Predictions of a model fitted to DFT for known or invented materials

| compound | theory | interfacial energy γ [J m⁻²] |
|---|---|---|
| LaPt2/InGaP2 (001) metal-semiconductor junction | ML-r2SCAN | 0.0 |
| TiCo2Ga/SiGe (110) metal-semiconductor junction | ML-r2SCAN | 1.0 |
| TiAl on AlSb(110) | ML-r2SCAN | 0.9 |
| Pd3Pb on Cd2SeTe(001) | ML-r2SCAN | 0.5 |
| V3Si/BeTe (001) metal-semiconductor junction | ML-r2SCAN | 1.4 |
| NiSi2/BAs (110) metal-semiconductor junction | ML-r2SCAN | 1.2 |
| FeNi3/4H-SiC (0001) metal-semiconductor junction | ML-r2SCAN | 1.9 |
| V2AlC/F-terminated diamond (110) metal-semiconductor junction | ML-r2SCAN | -3.1 |
| VNi3/InAlAs2 (110) metal-semiconductor junction | ML-r2SCAN | 0.9 |
| Ta2Co/GaN (0001) metal-semiconductor junction | ML-r2SCAN | 0.9 |
| ZrOs/GaAs (110) metal-semiconductor junction | ML-r2SCAN | 0.6 |
| ZrZn2/Ge (110) metal-semiconductor junction | ML-r2SCAN | 0.3 |
| Ru/c-BN (001) metal-semiconductor junction | ML-r2SCAN | 4.9 |
| Cr3Si/SiGe (100) metal-semiconductor junction | ML-r2SCAN | 1.9 |
| LuB2/AlGaAs2 (001) metal-semiconductor junction | ML-r2SCAN | 0.8 |
| ScNi2/Si (111) metal-semiconductor junction | ML-r2SCAN | -0.5 |
| HfNi2Si2/Si (110) metal-semiconductor junction, with S segregation | ML-r2SCAN | 1.0 |
| ScPd3/GaN (0001) metal-semiconductor junction | ML-r2SCAN | 1.1 |
| AuPb2 on InAs(110) | ML-r2SCAN | 0.5 |
| Mg2La/InAs (100) metal-semiconductor junction | ML-r2SCAN | -1.6 |
| YSb on SiGe(001) | ML-r2SCAN | 0.8 |
| ZrZn/AlP (001) metal-semiconductor junction | ML-r2SCAN | 0.2 |
| NiSb/Si (110) metal-semiconductor junction | ML-r2SCAN | 0.6 |
| LaCu2 on Si(111) | ML-r2SCAN | -0.5 |